formula	symmetry	system	theory	result
(001)-oriented Hf3Al surface	#62	-	ML-PBEsol	WF 4.11 eV
Ca2Cd14Se5S11	#215	at 300 K	ML-r²SCAN+rVV10	κ_lat without phonon-isotope scattering 3.5 W/m·K
Ru (0001)/Li2O (111) interface	-	-	ML-r²SCAN+rVV10 with HSE06 band edges	n-SBH 5.19 eV
CdTe (001) with an Er5Ga3 overlayer	-	-	ML-r²SCAN	energy per unit interface area -0.97 J/m^2